Machine-learning estimates, not calculations

α-quartz SiO2, empty O lattice site directly beside one Re atom in place of a host Si atom / ML-HSE06 (remark: shallow levels aren't counted) / (+4/+3) level measured from the valence band maximum: 0.53 eV
bixbyite In2O3 [Ia-3], nearest-neighbor pair of P in place of one In atom and N replacing an O atom / ML-estimated HSE06 (remark: shallow levels aren't counted) / +6/+5 level, VBM-referenced: 0.19 eV